# Learned estimates of DFT results for real and hypothetical materials (not first-principles results)

ML-r²SCAN run on H3 Ho1 O3 Sm2 [P4/nmm] finished: Debye temperature from the mean lattice vibrational frequency = 1000 K
ML-r²SCAN run on La3 O12 U1 Y3 [R-3] finished: Debye temperature from the mean lattice vibrational frequency = 572 K
ML-r²SCAN run on Ag1 O4 Rb1 Sb1 [Fd-3m] finished: Debye temperature from the mean lattice vibrational frequency = 561 K
ML-r²SCAN run on Cu1 O2 Se1 Sr2 [P4/mmm] finished: Debye temperature from the mean lattice vibrational frequency = 414 K
ML-r²SCAN+rVV10 run on In7 Sc1 Te12 [Cmc21] finished: Debye temperature from the mean lattice vibrational frequency = 205 K
ML-r²SCAN run on As1 Ir1 Te1 [Pbca] finished: Debye temperature from the mean lattice vibrational frequency = 335 K
ML-r²SCAN+rVV10 run on As2 Sr1 [P21/c] finished: Debye temperature from the mean lattice vibrational frequency = 253 K
ML-r²SCAN run on F6 Ni1 Pd1 Zn1 [P-31c] finished: Debye temperature from the mean lattice vibrational frequency = 507 K